Surrogate-model predictions

When hexagonal Ru(0001)/rhombohedral RbSmSe2(0001) is calculated with surrogate r2SCAN+rVV10 (remark: this method failed a lab check: work of separation), the ideal work of separation (W_sep) is 0.48 J/m2.
When L12 VRh3(100)/rhombohedral BaSnF6(10-10) is calculated with surrogate r2SCAN+rVV10 (remark: this method failed a lab check: work of separation), the ideal work of separation (W_sep) is 0.63 J/m2.
We ran surrogate r2SCAN+rVV10 on cubic Yb(111)/orthorhombic InOF(100) (remark: this method failed a lab check: work of separation) and found that its ideal work of separation (W_sep) is 3.13 J/m2.
When cubic Ir(100)/orthorhombic Ba2PdF6(100) is calculated with surrogate r2SCAN+rVV10 (remark: this method failed a lab check: work of separation), the ideal work of separation (W_sep) is 1.09 J/m2.
When Fd-3m LaNi2(111) on F-43m InAs(111)A is calculated with surrogate r2SCAN+rVV10 (remark: this method failed a lab check: work of separation), the ideal work of separation (W_sep) is 2.48 J/m2.
When cubic YP(100)/NaCl-type HgPo(100) is calculated with surrogate r2SCAN+rVV10, the ideal work of separation (W_sep) is 0.89 J/m2.
We ran surrogate r2SCAN+rVV10 on cubic ScAs(100)/trigonal Er2O2Se(01-11) (remark: this method failed a lab check: work of separation) and found that its ideal work of separation (W_sep) is 1.04 J/m2.
When Pmc21 InGaN2(010) [wurtzite (10-10)] on I-42d SiO2(001) is calculated with surrogate r2SCAN+rVV10, the ideal work of separation (W_sep) is 1.66 J/m2.
When hexagonal Nb2AlC(0001)/α-GaGeTe(0001) is calculated with surrogate r2SCAN+rVV10 (remark: this method failed a lab check: work of separation), the ideal work of separation (W_sep) is 1.63 J/m2.
When orthorhombic V2B3(010)/cubic RhSi(100) is calculated with surrogate r2SCAN+rVV10, the ideal work of separation (W_sep) is 4.01 J/m2.
We ran surrogate r2SCAN+rVV10 on F-43m AlSb(100) on I-42m Cu2CdSiTe4(001) and found that its ideal work of separation (W_sep) is 1.52 J/m2.
We ran surrogate r2SCAN+rVV10 on rhombohedral Ni3C(01-12)/cubic TbHg(111) and found that its ideal work of separation (W_sep) is 3.63 J/m2.
We ran surrogate r2SCAN+rVV10 on hexagonal close-packed Os(0001)/tetragonal InGaP2(112) [zincblende (110)] (remark: this method failed a lab check: work of separation) and found that its ideal work of separation (W_sep) is 3.18 J/m2.
We ran surrogate r2SCAN+rVV10 on the Al(001)/ZrSi2(001) interface (remark: this method has passed no lab check, and failed one on pairs that react) and found that its separation work is 2.29 J/m2.
When trigonal Sc2C(0001)/rhombohedral Al2O3(0001) is calculated with surrogate r2SCAN+rVV10 (remark: this method failed a lab check: work of separation), the ideal work of separation (W_sep) is 1.91 J/m2.
We ran surrogate r2SCAN+rVV10 on CaF2-type NiSi2(110)/cubic Cu3TaSe4(110) (remark: this method failed a lab check: work of separation) and found that its ideal work of separation (W_sep) is 1 J/m2.